compound, symmetry, method, reflectivity (650 nm) [%]
Hf3ZrMg2N6, "C2/m, monoclinic", ML-r²SCAN, 35
BaYMg2Ti4Au4, I-4m2, ML-r²SCAN, 56
Sn2In3NiLa3, "P-62m, hexagonal", ML-r²SCAN, 54
SnGa3Ag4Np2, "P-4m2, tetragonal", ML-r²SCAN, 59
YPdAs2, I4/mmm, ML-r²SCAN, 60
Ni5Co2Ti9Ba12O42, "P4/mmm, tetragonal", ML-r²SCAN+U, 20
CaY3Ag5Ge3Pd, "Cm, monoclinic", ML-r²SCAN, 49
GaAgLa4, "P4/mcc, tetragonal", ML-r²SCAN, 69
Pd8Y3Sr3, "Fd-3m, cubic", ML-r²SCAN, 55
Ga3Pd2La4, "C2/m, monoclinic", ML-r²SCAN, 59
Cu2GeSi2, "P2_1/m, monoclinic", ML-r²SCAN, 57
SrTi5In4Ge2BRh4, "C2/c, monoclinic", ML-r²SCAN, 53
Mg4ScY5, "P4/mmm, tetragonal", ML-r²SCAN, 52
Au3Ag2Pd, "Fddd, orthorhombic", ML-r²SCAN, 66
AgZn2Sb2, "C2/m, monoclinic", ML-r²SCAN, 54
Bi3Co4C, "P4/mmm, tetragonal", ML-r²SCAN, 56
Au2EuGe2, "I4/mmm, tetragonal", ML-r²SCAN, 46
Pt2NiInZn6Al2, "Amm2, orthorhombic", ML-r²SCAN, 62
V9Mg2Y, "P4/mmm, tetragonal", ML-r²SCAN, 55
Mg2Y5, "I4/mmm, tetragonal", ML-r²SCAN, 53
Sn15Se2S4, "R3m, rhombohedral", ML-r²SCAN, 53
Ga3RhLa3Si2, "P-62m, hexagonal", ML-r²SCAN, 54
In3Se4, R-3m, ML-r²SCAN+rVV10, 26
Ru5CuAl9Mg7, "I4_1md, tetragonal", ML-r²SCAN, 49